Predictions of a model fitted to DFT for materials that may not exist:

compound & symmetry & system & method & remark & result \\
\hline
BNO2Si & Ima2, #46 & - & ML-r²SCAN, quasi-harmonic to first order & - & mean linear thermal expansion coefficient at 300 K from r2SCAN 2.8 ppm/K \\
Al4As4SZn & R3m, #160 & - & ML-r²SCAN & - & CBM effective mass 0.36 mₑ \\
amorphous Cu85K15 oxide & - & - & ML-r²SCAN+rVV10 & a learned potential made the glass & formation energy relative to the pure elements -1.07 eV per atom \\
Li8LaPt4 & I4/mmm & (211) surface & ML-r²SCAN & - & specific surface energy 0.85 J/m^2 \\
Fm-3m CdF2(110) on P-3m1 BaMg2As2(0001) & - & - & ML-r²SCAN+rVV10 & this method failed a lab check & ideal work of separation 1.66 J/m^2 \\
Y3Bi in contact with a-Al2O3 & - & - & ML-r²SCAN & a learned potential made the glass; this method failed a lab check & effective work function (EWF) 3.34 eV \\
TiRh3/4H-SiC(000-1) interface & - & - & ML-r²SCAN & - & interfacial energy γ 0.76 J/m^2 \\
SbTe4Cl bilayer & - & - & ML-r²SCAN+rVV10 & this method failed a lab check & W_sep 0.307 J/m^2 \\
Zr3Tc in contact with a-ZrO2 & - & - & ML-r²SCAN & a learned potential made the glass; this method failed a lab check & effective work function (EWF) 3.71 eV \\
BaZnBi2O7 & Ama2 & Bi vacancy & ML-HSE06 & further charges may be stable & donor level (+1/0) above E_v 1.36 eV \\
O7Ti2Tl2(311) & Fd-3m, #227 & - & ML-r²SCAN & - & specific surface energy 0.90 J/m^2 \\
CePtZn2(111) & Cmcm, #63 & - & ML-r²SCAN & - & vacuum work function 3.44 eV \\
amorphous Ge0.7Sc0.3O1.13N0.48 on GaN & - & - & ML-r²SCAN with hybrid band edges & a learned potential made the glass; this method failed a lab check & ΔE_c (Ge0.7Sc0.3O1.13N0.48 relative to GaN) 1.05 eV \\
CaGa2S4 & R-3m & (0001) surface & ML-r²SCAN+rVV10 & - & specific surface energy 0.12 J/m^2 \\
non-crystalline Si–Sr–O–N (33.9 at.% Si, 1.8 at.% Sr, 54.1 at.% O and 10.3 at.% N) & - & - & an ML model of a learned potential & - & density ρ 2.50 g/cm3 \\
MnNa5Si2 & I-4, #82 & - & ML-r²SCAN & - & predicted energy gap 0.00 eV \\